A fitted model's guesses for real and hypothetical materials:

We ran ML-r²SCAN on a Ti3Zr/a-HfO2 gate stack (remark: a learned potential made the glass) and found that its unrelaxed work of adhesion is 4.09 J/m².
When a crystalline V3ScN4/a-Al2O3 gate stack is calculated with ML-r²SCAN (remark: a learned potential made the glass), the unrelaxed work of adhesion is 1.26 J/m².
When a Co3Tc/a-ZrO2 gate stack is calculated with ML-r²SCAN (remark: a learned potential made the glass), the unrelaxed work of adhesion is 2.22 J/m².
When an YCr/a-HfO2 gate stack is calculated with ML-r²SCAN (remark: a learned potential made the glass), the unrelaxed work of adhesion is 3.59 J/m².
We ran ML-r²SCAN on a Bi3Y/a-SiO2 gate stack (remark: a learned potential made the glass) and found that its unrelaxed work of adhesion is 0.27 J/m².
When a crystalline NbZrC2/a-HfO2 gate stack is calculated with ML-r²SCAN (remark: a learned potential made the glass), the unrelaxed work of adhesion is 1.71 J/m².
We ran ML-r²SCAN on Nb3Au on amorphous HfSiO4 (remark: a learned potential made the glass) and found that its unrelaxed work of adhesion is 1.25 J/m².
We ran ML-r²SCAN on an Au3La/a-HfO2 gate stack (remark: a learned potential made the glass) and found that its unrelaxed work of adhesion is 2.15 J/m².